formula	space group	method	remark	result
K5CsPb3I12 (potassium cesium lead iodide)	#10	ML-HSEsol	-	formation energy per atom -1.25 eV per atom
amorphous Cu76Al12Ge12 oxide	-	ML-r2SCAN+rVV10	a learned potential made the glass	Young's modulus of elasticity 80 GPa
amorphous GeSiSe (atomic ratio Ge:Si:Se = 15:17:68)	-	an ML model of a learned potential	-	density (d) 3.41 g/cm^3
Ta2Co on GaN(000-1)	-	ML-r2SCAN with HSE06 band edges	this method failed a lab check	Schottky barrier height for electrons 0.81 eV